Learned estimates of DFT results for known or invented materials (not simulated directly).

Crystal & Method & Remark & Predicted bandgap with tail states [eV] \\
\hline
a-Si0.52Mg0.48O1.52 & ML-HSE06 & a learned potential made the glass & 5.39 \\
amorphous Mg67Al19As14 oxide & ML-r2SCAN & a learned potential made the glass & 3.47 \\